Surrogate-model predictions

| formula | symmetry | case | theory | remark | result |
|---|---|---|---|---|---|
| beta-Si3N4 | - | Sr_Si–Si_N center | ML-predicted HSE06 | - | pairing energy (positive = bound) for Si_N^{1+} + Sr_Si^{1-} -> (Si_N-Sr_Si)^{0} 2.92 eV |
| cubic Y2O3 | - | Zr_Y–Ag_Y center | ML-estimated HSE06 | - | pairing energy (positive = bound) for Ag_Y^{1+} + Zr_Y^{1+} -> (Ag_Y-Zr_Y)^{2+} 0.05 eV |
| HfO2 | No. 29 | Ta_Hf–Se_O center | ML-HSE06 | shallow levels aren't counted | (1+/0) level relative to the valence band maximum 4.55 eV |
| ordered Hf0.5Zr0.5O2 | No. 7 | Zr_i–Li_i center, alloy with ordered site occupancy | estimated HSE06 | - | pairing energy (positive = bound) for neutral defects 0.73 eV |
| 4H-SiC | No. 186 | Na_i–Sc_Si center | surrogate HSE06 | - | pairing energy (positive = bound) for Sc_Si^{1-} + Na_i^{1+} -> (Sc_Si-Na_i)^{0} 0.8 eV |
| monoclinic ZrO2 | - | Be_Zr–Ba_Zr center | ML-estimated HSE06 | - | pairing energy (positive = bound) for Fermi energy at the conduction band edge 0.28 eV |
| InP | F-43m | S migration by the interstitial mechanism, zinc-blende, charge +1 | ML-estimated HSE06 | - | migration barrier 1.21 eV |
| α-quartz SiO2 | P3221 | Fe on Si's site next to interstitial Na | estimated HSE06 | - | pairing energy (positive = bound) for Fermi energy at the conduction band edge 0.2 eV |
| β-Ga2O3 | C2/m | Ag on Ga's site next to Y on Ga's site | ML-estimated HSE06 | - | pairing energy (positive = bound) for Fermi energy at the conduction band edge 0.12 eV |
| rhombohedral LaAlO3 | No. 167 | K_i–Sr_La center | estimated HSE06 | shallow levels aren't counted | (2+/1+) level relative to the valence band maximum 0.02 eV |
| sinoite (Si2N2O) | - | Y_Si–Ta_Si center | estimated HSE06 | - | pairing energy (positive = bound) for Ta_Si^{1-} + Y_Si^{1-} -> (Ta_Si-Y_Si)^{2-} -0.12 eV |
| zinc-blende BAs | - | Fe_i–In_B center | surrogate HSE06 | - | pairing energy (positive = bound) for Fermi energy at the conduction band edge 0.17 eV |
| α-quartz GeO2 | P3121 | C on Ge's site next to a vacancy of Ge | ML-predicted HSE06 | shallow levels aren't counted | (0/1-) level's depth below the conduction band minimum 2.01 eV |
| C | Fd-3m | Bi on C's site next to P on C's site | ML-estimated HSE06 | - | pairing energy (positive = bound) for Bi_C^{0} + P_C^{1+} -> (Bi_C-P_C)^{1+} -1.25 eV |
| InGaZnO4 | P2/m | Ga on Zn's site next to Mn on In's site, an ordered alloy | ML-estimated HSE06 | - | pairing energy (positive = bound) for Ga_Zn^{1+} + Mn_In^{1+} -> (Ga_Zn-Mn_In)^{2+} -0.28 eV |
| tetragonal rutile SnO2 | - | H_i–C_i center | surrogate HSE06 | - | pairing energy (positive = bound) for C_i^{4+} + H_i^{1+} -> (C_i-H_i)^{5+} -1.09 eV |